Learned estimates of DFT results for real and hypothetical materials (not calculations):

Zr3RhPt2ZnGa2 (space group Amm2)
functional: ML-r²SCAN
ΔEf with SOC: -0.96 eV atom⁻¹